# Learned estimates of DFT results for known or invented materials (not first-principles results)

ML-r2SCAN predicts that orthorhombic Na₃IrF₇ (space group I2₁2₁2₁) has an elastic modulus c11 of 60 GPa.
ML-r2SCAN gives SrH2 (space group Fm-3m) a vibrational free energy at 298 K of 82 meV per atom.
ML-r2SCAN gives tetragonal PdZr₂Rh₃ (space group P4/mmm) a ⟨ε2^inter⟩ (800–2500 nm) of 31.7.
ML-r2SCAN gives tetragonal SrMoMnP₂ (space group I-4m2) a width of the energy range where the principal components of Re ε differ in sign of 0.000 eV.
ML-r2SCAN+rVV10 gives amorphous Nb₀.₂Ga₀.₁₃Te₀.₄S₀.₂₇ (remark: a learned potential made the glass) an average bond length of 2.555 Å.
ML-r2SCAN gives tetragonal Y₄Ti₂₈Cu₃Ni₂₂Pt₇ (space group P4/nmm) a spin polarization P at the Fermi energy of 3 %.
ML-r2SCAN gives Cu5In (space group C2/m) an ε″ (interband, 5 eV) of 6.30.
ML-r2SCAN+U shifted to the HSE06 gap gives monoclinic Cr₃O₄F₂ (space group P2₁) a n(589 nm) of 2.58.